FeSi0.2Ti0.8P3O11 sample notes — ML-estimated energy gap should be 2.81 eV.
Among its properties, Al3Er4HoO12 has an ML-estimated band gap of 6.61 electron-volts.
The tabulated ML-estimated bandgap of Bi2.85La1.15Ti3O12 is 3.26 eV.
Input parameters for Sb0.99Zr0.01SBr (Pnma): ML-estimated band gap = 2.1 electronvolts
The ML-estimated bandgap of BaMnNb2P4O17 takes the value 2.63 eV.
The ML-estimated band gap of Ca0.35Eu0.001Mg1.649Ge2O6 (space group C2/c, monoclinic) is 5.98 electronvolts.
By comparison, the ML-estimated bandgap of KO2Y is 6.52 electron volts.
Input parameters for Sr4Ge3S9Cl2: ML-estimated band gap energy = 2.73 electronvolts
Na2Zn3S4 -> ML-estimated energy gap: 3.47 electronvolts
Typical ML-estimated E_g of Ru0.8La0.2S1.9: 0.77 eV
In contrast, CsYSiSe4 has an ML-estimated band gap of 2.92 eV.
By comparison, the ML-estimated band gap of NaHoP4O12 is 7.2 eV.